Estimated by a model fitted to DFT

At the ML-predicted r2SCAN+rVV10 level, the ScB12 (100)/ZrB12 (100) interface shows a work per unit area to separate the interface into two free surfaces of 5.82 J/m².
According to ML-predicted r2SCAN+rVV10, the Nb3Te (110)/YPtSb (110) interface (remark: this method failed a lab check: work of separation) has a work per unit area to separate the interface into two free surfaces of 2.91 J/m².
At the ML-predicted r2SCAN+rVV10 level, the Sn (100)/hexagonal CdSe (0001)A interface (remark: this method failed a lab check: work of separation) shows a work per unit area to separate the interface into two free surfaces of 0.89 J/m².
At the ML-predicted r2SCAN+rVV10 level, Ag(001) on NiSi2(111) (fluorite structure) (remark: this method has passed no lab check, and failed one on pairs that react) shows a reversible work per unit area to separate the interface into two free surfaces of 2.08 J/m².
According to ML-predicted r2SCAN+rVV10, the NbSi2 (0001)/YB12 (111) interface has a work per unit area to separate the interface into two free surfaces of 4.4 J/m².
At the ML-predicted r2SCAN+rVV10 level, I4/mmm TiAl3(001) on P-31m Ta2N(0001) shows a work per unit area to separate the interface into two free surfaces of 4.81 J/m².
At the ML-predicted r2SCAN+rVV10 level, the β-W (100)/NaI (100) interface (remark: this method failed a lab check: work of separation) shows a work per unit area to separate the interface into two free surfaces of 0.66 J/m².
According to ML-predicted r2SCAN+rVV10, the Li2Se (110)/tetragonal BaTiO3 (100) interface has a work per unit area to separate the interface into two free surfaces of 1.01 J/m².
At the ML-predicted r2SCAN+rVV10 level, the FePd (101)/Ba2ZrO4 (110) interface (remark: this method failed a lab check: work of separation) shows a work per unit area to separate the interface into two free surfaces of 1.22 J/m².
According to ML-predicted r2SCAN+rVV10, the ZrB12 (100)/tetragonal ZrO2 (100) interface (remark: this method failed a lab check: work of separation) has a work per unit area to separate the interface into two free surfaces of 1.87 J/m².
According to ML-predicted r2SCAN+rVV10, the Cu2GeTe3 (010)/SrAgP (10-10) interface (remark: this method failed a lab check: work of separation) has a work per unit area to separate the interface into two free surfaces of 0.6 J/m².
At the ML-predicted r2SCAN+rVV10 level, I-42d ZnSiAs2(100) on P-4m2 AlInP2(001) [zincblende (100)] shows a work per unit area to separate the interface into two free surfaces of 0.83 J/m².
At the ML-predicted r2SCAN+rVV10 level, the VB2 (10-11)/Ta2Ni (101) interface shows a work per unit area to separate the interface into two free surfaces of 4.6 J/m².
According to ML-predicted r2SCAN+rVV10, LiGaO2 (100) with a Sr (001) overlayer (remark: this method failed a lab check: a work of adhesion's change between two substrates) has a reversible work per unit area to separate the interface into two free surfaces of 2.23 J/m².
At the ML-predicted r2SCAN+rVV10 level, the ErSb (100)/Er (0001) interface shows a work per unit area to separate the interface into two free surfaces of 2.15 J/m².
At the ML-predicted r2SCAN+rVV10 level, Pm-3m SrMg(100) on Pm-3m ZrRu(111) shows a work per unit area to separate the interface into two free surfaces of 3.39 J/m².
According to ML-predicted r2SCAN+rVV10, the Nb5Si3 (100)/Al (111) interface has a work per unit area to separate the interface into two free surfaces of 3.51 J/m².
According to ML-predicted r2SCAN+rVV10, rutile-type SiO2 (110) with a TiAl (101) overlayer (remark: this method failed a lab check: a work of adhesion's change between two substrates) has a reversible work per unit area to separate the interface into two free surfaces of 1.39 J/m².
At the ML-predicted r2SCAN+rVV10 level, the YGe (010)/NiS (11-20) interface shows a work per unit area to separate the interface into two free surfaces of 2.24 J/m².
At the ML-predicted r2SCAN+rVV10 level, baddeleyite-type ZrO2 (−111) with an Y (0001) overlayer (remark: this method failed a lab check: a work of adhesion's change between two substrates) shows a reversible work per unit area to separate the interface into two free surfaces of 1.96 J/m².
At the ML-predicted r2SCAN+rVV10 level, the Au (111)/YB12 (111) interface shows a work per unit area to separate the interface into two free surfaces of 2.58 J/m².
At the ML-predicted r2SCAN+rVV10 level, Mo2N (101) with a Cd (0001) overlayer (remark: this method has passed no lab check, and failed one on pairs that react) shows a reversible work per unit area to separate the interface into two free surfaces of 1.77 J/m².
At the ML-predicted r2SCAN+rVV10 level, the TaB2 (10-11)/WC (10-10) interface shows a work per unit area to separate the interface into two free surfaces of 3.62 J/m².
According to ML-predicted r2SCAN+rVV10, the YCo5 (0001)/ThNi2 (0001) interface has a work per unit area to separate the interface into two free surfaces of 4.06 J/m².
According to ML-predicted r2SCAN+rVV10, the Al (100)/BiOF (001) interface (remark: this method failed a lab check: work of separation) has a work per unit area to separate the interface into two free surfaces of 0.63 J/m².
According to ML-predicted r2SCAN+rVV10, the Ni2Ge (100)/Pd20Te7 (11-20) interface has a work per unit area to separate the interface into two free surfaces of 2.55 J/m².
According to ML-predicted r2SCAN+rVV10, the Ni (111)/TaNi2 (110) interface has a work per unit area to separate the interface into two free surfaces of 4.81 J/m².
According to ML-predicted r2SCAN+rVV10, Ce(001) on ZrO2(−111) (baddeleyite structure) (remark: this method failed a lab check: a work of adhesion's change between two substrates) has a reversible work per unit area to separate the interface into two free surfaces of 1.72 J/m².
At the ML-predicted r2SCAN+rVV10 level, the ScAl3 (100)/Ni3Si (111) interface shows a work per unit area to separate the interface into two free surfaces of 3.73 J/m².
According to ML-predicted r2SCAN+rVV10, Fm-3m ThP(100) on P63/mmc ZrNi3(10-10) has a work per unit area to separate the interface into two free surfaces of 3.12 J/m².
According to ML-predicted r2SCAN+rVV10, the Lu (0001)/CoSn2 (101) interface has a work per unit area to separate the interface into two free surfaces of 2.82 J/m².
According to ML-predicted r2SCAN+rVV10, the Ti2C (100)/SrGa4 (112) interface has a work per unit area to separate the interface into two free surfaces of 2.36 J/m².